Output of a DFT surrogate for possibly hypothetical materials (not first-principles results).

With ML-r2SCAN meta-GGA, we obtain for V2CuSn (P4/mmm, no. 123) a spectral reflectance R(λ) at 450 nm of 52.2 %.

With ML-r2SCAN meta-GGA, we obtain for Mg16AuAl12 (P21, no. 4) a spectral reflectance R(λ) at 450 nm of 83.1 %.

With ML-r2SCAN meta-GGA, we obtain for MgRuSb2 (P21/m, no. 11) a spectral reflectance R(λ) at 450 nm of 45.8 %.

Calculations on ScGaSi2Mo5Rh8 (P4/mmm) with ML-r2SCAN meta-GGA yield a spectral reflectance R(λ) at 450 nm of 59.5 %.

With ML-r2SCAN meta-GGA, we obtain for Sr3La3In8 (Immm, no. 71) a spectral reflectance R(λ) at 450 nm of 53.8 %.

Calculations on Si3Co2Ni (P4/mmm, no. 123) with ML-r2SCAN meta-GGA yield a spectral reflectance R(λ) at 450 nm of 44.2 %.

With ML-r²SCAN+rVV10, we obtain for SeBi2 (Cmmm, no. 65) a spectral reflectance R(λ) at 450 nm of 64.1 %.

Calculations on V3Ti13 (Amm2) with ML-r2SCAN meta-GGA yield a spectral reflectance R(λ) at 450 nm of 53.0 %.